NbFe4TcMoRu3 [R3] by ML-r²SCAN → visible light transmittance of a 10 nm film 11.0 %
C4N3Zr8 [C2/m] by ML-r2SCAN+rVV10 → visible light transmittance of a 10 nm film 37.3 %
Tb3ThMo4C3 [R-3m] by ML-r²SCAN → visible light transmittance of a 10 nm film 23.2 %
Al2Pt2Sb4Sr3 [P-3m1] by ML-r2SCAN+rVV10 → visible light transmittance of a 10 nm film 36.3 %
Al3AuSr4 [P4/mmm] by ML-r²SCAN → visible light transmittance of a 10 nm film 36.9 %
CuFeIrTa [P-1] by ML-r²SCAN → visible light transmittance of a 10 nm film 17.7 %
Ni3TmZn9 [C2/m] by ML-r²SCAN → visible light transmittance of a 10 nm film 24.5 %
Co3V5Y [Pmmm] by ML-r²SCAN → visible light transmittance of a 10 nm film 14.4 %
HfMgPd2 [P4/mmm] by ML-r²SCAN → visible light transmittance of a 10 nm film 47.7 %
CSiZr2 [P63/mmc] by ML-r²SCAN → visible light transmittance of a 10 nm film 24.7 %
Mo3Nb2Ta [P-3m1] by ML-r²SCAN → visible light transmittance of a 10 nm film 19.9 %
Au2La8Pd [C2/m] by ML-r²SCAN → visible light transmittance of a 10 nm film 23.6 %
Au3Ga5La2 [Ibam] by ML-r²SCAN → visible light transmittance of a 10 nm film 24.8 %
CuMoNd2 [Fm-3m] by ML-r²SCAN → visible light transmittance of a 10 nm film 21.9 %
Cu4In3Si2 [P-62m] by ML-r²SCAN → visible light transmittance of a 10 nm film 12.2 %
AgGa3Y2 [P63/mmc] by ML-r²SCAN → visible light transmittance of a 10 nm film 25.7 %
CaNi2Zn9 [I41/amd] by ML-r²SCAN → visible light transmittance of a 10 nm film 21.2 %
GaSi4Al12 [Im-3] by ML-r²SCAN → visible light transmittance of a 10 nm film 7.35 %
Ag12Si5 [I4/m] by ML-r²SCAN → visible light transmittance of a 10 nm film 23.6 %
La2Mg4PtRu [Amm2] by ML-r²SCAN → visible light transmittance of a 10 nm film 24.7 %
Co3IrMg7Rh14 [I4mm] by ML-r²SCAN → visible light transmittance of a 10 nm film 18.8 %
Ca5InPd6 [Immm] by ML-r²SCAN → visible light transmittance of a 10 nm film 48.1 %
Au4Ba2Mg3 [Cmce] by ML-r²SCAN → visible light transmittance of a 10 nm film 34.8 %
CaNi5Sc4 [P4/mmm] by ML-r²SCAN → visible light transmittance of a 10 nm film 47.7 %
AgCTi2W [P4/mmm] by ML-r²SCAN → visible light transmittance of a 10 nm film 20.9 %
PRh2Sr8 [C2/m] by ML-r²SCAN → visible light transmittance of a 10 nm film 45.1 %
Sb3Sc8SeTe4 [Cmmm] by ML-r2SCAN+rVV10 → visible light transmittance of a 10 nm film 44.3 %
CuLaP2Pt2 [P63/mmc] by ML-r²SCAN → visible light transmittance of a 10 nm film 42.3 %
GaZr2Pd9 [P4/mmm] by ML-r²SCAN → visible light transmittance of a 10 nm film 9.9 %
Y2Zn8Zr [Immm] by ML-r²SCAN → visible light transmittance of a 10 nm film 25.5 %
PSb5Zn8 [F-43m] by ML-r²SCAN → visible light transmittance of a 10 nm film 31.9 %
Ca4KPt3 [R-3m] by ML-r²SCAN → visible light transmittance of a 10 nm film 36.9 %